Values estimated by a neural network for materials that may not exist:

We ran ML-HSE on Li3RuS2 [Ibam] and found that its predicted bandgap energy is 0.16 eV.

When Be2MgTe3 [Cc] is calculated with ML-HSE, the predicted bandgap energy is 2.85 eV.

When Rb2SrCaSb2 [P-4m2] is calculated with ML-HSE, the predicted bandgap energy is 2.08 eV.

When CsSr2I5 [P2_1] is calculated with ML-HSE, the predicted bandgap energy is 4.81 eV.